Wherever a method is named below, the value is a machine-learned estimate of what it would give, not a calculation or measurement. Some random noise has been added.

Note that the ML-predicted r2SCAN+rVV10 relaxed adhesion energy (work per area to split the interface, minimized over which surface keeps the impurity) for the Ag(111)/rhombohedral perovskite-type LaAlO3(10-14) interface with H at a coverage of 0.73 ML (remark: this method failed a lab check: a work of adhesion's change between two substrates) is 0.7 J/m².
ML-predicted HSE06 puts the neutral binding energy (referenced to the two isolated neutral defects, positive if pairing is favoured) for the nearest-neighbour configuration of an adsorbed N atom and a single C atom replacing Mo in monolayer MoS2 at about 1.63 eV.
What does ML-predicted HSE06 give for the binding energy (drop in energy from two distant neutral defects to one neutral pair) of one C atom in place of a host Si atom as a nearest neighbour of Au occupying one Ge site in SiGe (F-43m)? 0.4 eV.
Entry for Al3Sc(111) on Ti-ended aluminium diboride-type TiB2(0001) with Cl impurities at 9.7e14 cm⁻² where the two meet (remark: this method has passed no lab check, and failed one on pairs that react): ML-predicted r2SCAN+rVV10 relaxed adhesion energy (work per area to split the interface, minimized over which surface keeps the impurity) = 0.5 J/m2.
ML-predicted r2SCAN interfacial segregation energy (energy at the preferred interface site, taking the semiconductor interior as zero) for the Be-on-Si substitution at an interface site in the Au3Zn/Si(111) stack (remark: an idealized interface): -0.89 eV.
